Approximate values from a learned model for materials that may not exist (not simulated directly).

According to ML-r2SCAN, iron dissolved at low concentration in fcc Pt has a heat of solution from its element of -1.36 eV.
At the ML-r2SCAN+rVV10 level, nitrogen dissolved at low concentration in Bi (R-3m, rhombohedral) shows a heat of solution from its element of 2.79 eV.
According to ML-r2SCAN+rVV10, rhodium dissolved at low concentration in C (P6$_{3}$/mmc, hexagonal) has a heat of solution from its element of 5.53 eV.
At the ML-r2SCAN level, a dilute Sr solute in Ag (P63/mmc) shows a heat of solution from its element of 0.11 eV.
According to ML-r2SCAN, a dilute Ge solute in Cr (Im-3m) has a heat of solution from its element of 0.01 eV.
At the ML-r2SCAN level, a dilute Ru solute in Au (Fm-3m) shows a heat of solution from its element of 1.41 eV.
At the ML-r2SCAN level, manganese dissolved at low concentration in Zr (P6$_{3}$/mmc, hexagonal) shows a heat of solution from its element of 0.36 eV.
According to ML-r2SCAN, germanium dissolved at low concentration in La (P6$_{3}$/mmc, hexagonal) has a heat of solution from its element of -1.39 eV.
According to ML-r2SCAN, a dilute Sb solute in Al (Fm-3m) has a heat of solution from its element of 1.37 eV.
At the ML-r2SCAN level, a dilute Y solute in Ir (Fm-3m) shows a heat of solution from its element of -0.72 eV.
At the ML-r2SCAN level, aluminum dissolved at low concentration in bcc W shows a heat of solution from its element of 0.02 eV.